The following values are all machine-learning estimates of the named functional's results, rather than calculations or measurements. Some random noise has been added.

This section concerns an extra Hf atom between lattice sites immediately neighbouring the Al_i defect in SiGe (F-43m), whose pair stabilization energy (energy saved by combining two neutral defects into a neutral complex) in ML-predicted HSE06 is 1.5 eV.
With exchange and correlation described by ML-predicted HSE06, the complex binding energy (sum of the two neutral formation energies minus that of the neutral pair) for the defect formed when a single O vacancy captures Ta at an interstitial site in crystalline InGaZnO4, with Ga and Zn ordered in rows is 1.2 eV.
This section concerns the W(110)/rock salt-type ZrN(001) junction incorporating C impurities at 9.5e14 cm⁻² (remark: not checked against measurements), whose relaxed work of separation (impurity left on the energetically preferred surface) in ML-predicted r2SCAN is 2.41 J/m².
The entry for a defect pair in bulk 2H-WSe2 with a single Zr interstitial next to an extra Cr atom between lattice sites records the ML-predicted HSE06 binding energy (cost of moving the two defects far apart, all species neutral) as 1.06 eV.
For anti-rutile-type Ti2N(101) covered first with an amount of Zr equivalent to 0.89 ML and then with La(111) (remark: not checked against measurements), ML-predicted r2SCAN gives the work of separation (relaxed, with the impurity staying on whichever surface gives the lower energy) as 2.00 J/m².
Q: What is the ML-predicted HSE06 binding energy (drop in energy from two distant neutral defects to one neutral pair) for a pair of adjacent defects in SiC (P63mc) comprising a vacancy left by a missing C atom and one Sb atom in place of a host C atom? A: about 2.2 eV.
In ML-predicted HSE06, the sequential binding energy (energy with which the preformed neutral cluster holds one further neutral interstitial) associated with germanium containing a single W interstitial attached to the dopant-decorated vacancy MgV is about 2.8 eV.
